Estimated by a model fitted to DFT

ML-predicted HSE06 gives Be on Al's site next to interstitial N in w-AlN a fixed-charge binding energy (q = 0) of 1.68 eV.
surrogate HSE06 gives a complex of a vacancy on the Ga site and a Ni atom at an interstitial site in beta-Ga2O3 (C2/m) a binding energy in the neutral charge state of 6.32 eV.
ML-estimated HSE06 predicts that a complex of the Be-on-Si substitution and the N interstitial at nearest-neighbour separation in 3C-SiC (F-43m) has a binding energy of the pair in charge state -1 of 2.39 eV.
ML-predicted HSE06 predicts that a complex of iron replacing a hafnium atom and a Se_O substitution in monoclinic HfO2 has a stabilization energy of the pair in Fe_Hf(0) + Se_O(+6) → Fe_Hf–Se_O(+6) of 1.64 eV.
surrogate HSE06 predicts that an Y atom occupying a Zr site beside a Na_Hf substitution in Hf0.5Zr0.5O2 in hafnia's polar orthorhombic form, with Hf and Zr in alternate (001) planes has an energy gain upon Na_Hf(-3) + Y_Zr(-1) → Na_Hf–Y_Zr(-4) of -0.38 eV.
surrogate HSE06 predicts that Ba on Zr's site next to interstitial C in monoclinic ZrO2 has a binding energy evaluated at the host's own trapped hole's level of -0.13 eV.
ML-predicted HSE06 predicts that the Sr-on-Si substitution with the F interstitial as its nearest neighbour in α-quartz SiO2 has a pair binding energy (Sr_Si(-1) + F_i(-1) → Sr_Si–F_i(-2)) of 0.6 eV.
ML-predicted HSE06 gives the nearest-neighbour pair of the B-on-Ga substitution and the Fe_i defect in zinc-blende GaAs (F-43m) a binding energy of the pair in charge state +1 of 0.14 eV.
estimated HSE06 predicts that Y on In's site next to interstitial Li in zinc-blende InP has a binding energy (positive if they attract) (Y_In(0) + Li_i(+1) → Y_In–Li_i(+1)) of 0.06 eV.
ML-predicted HSE06 predicts that the F_P-Cr_i complex in zinc-blende GaP has a binding energy in the neutral charge state of 1.33 eV.
surrogate HSE06 predicts that the V_Si-Co_i pair in diamond cubic Si (Fd-3m) has a binding energy (positive if they attract) (v_Si(-2) + Co_i(+1) → v_Si–Co_i(-1)) of 2.04 eV.
ML-estimated HSE06 predicts that Hf substituting for Ga and Mg occupying one Ga site on neighbouring sites in hexagonal GaN has a binding energy (positive if they attract) (Hf_Ga(+1) + Mg_Ga(-1) → Hf_Ga–Mg_Ga(0)) of 0.54 eV.